Estimates from a network trained on simulations for real and hypothetical materials.

ML-r2SCAN+rVV10 run on amorphous In75Mo14Zn11 oxide (remark: a learned potential made the glass) finished: Young's modulus (Y) = 98 GPa
ML-r2SCAN meta-GGA run on a-As₂₄Se₅₉Te₁₇ (remark: a learned potential made the glass) finished: static dielectric constant = 14.5
ML-r2SCAN+U+rVV10 and HSE06 run on BrH₄VO(PO₄)·H₂O in P2₁ finished: ε(0) = 5.33
an ML model of the study of adsorption in HSE06+D4 (starting from r2SCAN's structures) run on ThCu2Ge2 in I4/mmm, (103) surface finished: hydrogen adsorption energy E_ads at the HSE06-D4 level = -0.11 eV